Values estimated by a neural network:

When CaHf2ZrN4 (I-4) is calculated with ML-r²SCAN, the formation energy is -1.77 eV per atom.
We ran ML-r²SCAN on GaHfS2 (R-3m) and found that its formation energy is -1.19 eV per atom.
We ran ML-r²SCAN on YSbAs (P63/mmc) and found that its formation energy is -1.03 eV per atom.
When MoB3 (P4/mmm) is calculated with ML-r²SCAN, the formation energy is -0.26 eV per atom.
When Ce3YS4 (Cmmm) is calculated with ML-r²SCAN, the formation energy is -2.32 eV per atom.
We ran ML-r2SCAN+rVV10 on Cs3K3Ta2Se8 (P-3m1) and found that its formation energy is -1.32 eV per atom.
When ScNi3Si2 (Pmmn) is calculated with ML-r²SCAN, the formation energy is -0.74 eV per atom.
When Cu4CdZnSi2S8 (P-42m) is calculated with ML-r²SCAN, the formation energy is -0.64 eV per atom.